| Crystal | Space group | Theory | Plasma frequency [eV] |
|---|---|---|---|
| BaCuZn2Al | Imm2, orthorhombic | ML-r²SCAN | 4.77 |
| Ba7Ca3GdMg4In8 | P1 | ML-r²SCAN | 1.63 |